Estimates for ideal, clean interfaces

surrogate r2SCAN+rVV10 predicts that a film of K$_{2}$PdCl$_{4}$(001) [P4/mmm] on Zn$_{3}$Mo$_{2}$O$_{9}$(10-2) [P2$_{1}$/m] has a work of separation of 0.44 J/m². surrogate r2SCAN+rVV10 gives a film of Ir(110) [Fm-3m] on InN(10-10) [P6$_{3}$mc] (remark: this method failed a lab check: work of separation) a work of separation of 2.92 J/m². surrogate r2SCAN+rVV10 predicts that a film of Al(100) [Fm-3m] on Ti$_{5}$Se$_{4}$(110) [I4/m] has a work of separation of 1.15 J/m². surrogate r2SCAN+rVV10 predicts that Pm-3m ScPt(110) on Pm-3m MgAu(111) has a work of separation of 2.04 J/m². surrogate r2SCAN+rVV10 gives a film of TaN(100) [Fm-3m] on ScN(100) [Fm-3m] (remark: this method failed a lab check: work of separation) a work of separation of 4.06 J/m². surrogate r2SCAN+rVV10 predicts that a film of PrBr$_{3}$(11-20) [P6$_{3}$/m] on BeO(10-10) [P6$_{3}$mc] has a work of separation of 0.21 J/m². surrogate r2SCAN+rVV10 predicts that Pm-3m YbPd(111) on P63/mmc Sr(10-10) has a work of separation of 2.04 J/m². surrogate r2SCAN+rVV10 predicts that a film of Ti$_{3}$B$_{4}$(001) [Immm] on NiB(111) [Cmcm] has a work of separation of 4.69 J/m². surrogate r2SCAN+rVV10 gives P-3m1 ZrTe2(0001) on Fm-3m Ag(100) a work of separation of 0.94 J/m². surrogate r2SCAN+rVV10 predicts that a film of Bi$_{2}$Te$_{2}$S(0001) [R-3m] on Al$_{5}$C$_{3}$N(0001) [P6$_{3}$/mmc] has a work of separation of 0.37 J/m². surrogate r2SCAN+rVV10 predicts that a film of NbB(010) [Cmcm] on Cs$_{2}$GeF$_{6}$(111) [Fm-3m] (remark: this method failed a lab check: work of separation) has a work of separation of 0.51 J/m². surrogate r2SCAN+rVV10 gives a film of HfRu(110) [Pm-3m] on ZrGeTe$_{4}$(010) [Cmc2$_{1}$] (remark: this method failed a lab check: work of separation) a work of separation of 1.83 J/m². surrogate r2SCAN+rVV10 gives Pm-3m RuAl(110) on Fm-3m Cs2SnCl6(110) (remark: this method failed a lab check: work of separation) a work of separation of 0.7 J/m². surrogate r2SCAN+rVV10 predicts that a film of Ni$_{3}$Sn$_{4}$(100) [C2/m] on Ni$_{2}$B(110) [I4/mcm] has a work of separation of 3.35 J/m². surrogate r2SCAN+rVV10 gives a film of Pd$_{2}$Si(10-10) [P-62m] on Ta$_{2}$Se$_{3}$(10-1) [P2$_{1}$/m] a work of separation of 1.05 J/m². surrogate r2SCAN+rVV10 gives a film of Bi$_{4}$Ge$_{3}$O$_{12}$(110) [I-43d] on PbS(110) [Fm-3m] a work of separation of 0.81 J/m². surrogate r2SCAN+rVV10 gives a film of NiB(111) [Cmcm] on TlBiS$_{2}$(10-14) [R-3m] (remark: this method failed a lab check: work of separation) a work of separation of 1.01 J/m². surrogate r2SCAN+rVV10 gives a film of V(100) [Im-3m] on CdTe(100) [F-43m] (remark: this method failed a lab check: work of separation) a work of separation of 2.04 J/m². surrogate r2SCAN+rVV10 predicts that a film of K$_{2}$Te(111) [Fm-3m] on SrAl$_{4}$O$_{7}$(110) [C2/c] has a work of separation of 0.72 J/m². surrogate r2SCAN+rVV10 predicts that Pnnm CaCl2(110) on R-3m RbSmSe2(10-14) has a work of separation of 0.63 J/m². surrogate r2SCAN+rVV10 gives the RuAl(110)/scheelite-type CaWO$_{4}$(112) interface (remark: this method failed a lab check: a work of adhesion's change between two substrates) a work of separation of 0.76 J/m². surrogate r2SCAN+rVV10 predicts that Al3Sc(111) on NbC(110) (rock salt structure) (remark: this method has passed no lab check, and failed one on pairs that react) has a work of separation of 3.44 J/m². surrogate r2SCAN+rVV10 gives a film of NiSi(001) [Pnma] on TmNiSb(100) [F-43m] (remark: this method failed a lab check: work of separation) a work of separation of 2.49 J/m². surrogate r2SCAN+rVV10 predicts that a film of SrMoO$_{4}$(001) [I4$_{1}$/a] on HoN(100) [Fm-3m] has a work of separation of 0.77 J/m².